Approximate values from a learned model

formula; space group; method; mean electron effective mass [m_e]
triclinic C6H16Br6N4O4W; P-1; ML-r²SCAN+rVV10; 7.5
rhombohedral NbAgO3; R-3; ML-HSE06 with spin-orbit coupling where it matters, over all directions; 1.78
triclinic C15H14BrNO; P-1; ML-r²SCAN+rVV10; 6.3
triclinic PaPuI2Br6Cl6; P-1; ML-r²SCAN+rVV10; 21.1